Neural-network predictions for real and hypothetical materials (not first-principles results).

[ML-r2SCAN with HSE06 band edges] La3O6Y [R-3], substitutional magnesium impurity at the yttrium site (remark: further charges may be stable): (0/-1) level relative to the valence band maximum = 1.10 eV
[ML-r2SCAN+rVV10 with HSE06 band edges] GaS [P6_3/mmc], substitutional arsenic impurity at the sulfur site (remark: further charges may be stable): (0/-1) level relative to the valence band maximum = 0.50 eV
[ML-HSE06 hybrid DFT] C15H16N2O4 [P-1]: estimated bandgap = 3.32 eV
[ML-r2SCAN with hybrid band edges] a-Sr0.7Y0.3O1.15 gate dielectric on 4H-SiC (remark: a learned potential made the glass; this method failed a lab check): E_c(Sr0.7Y0.3O1.15) - E_c(4H-SiC) = -0.54 eV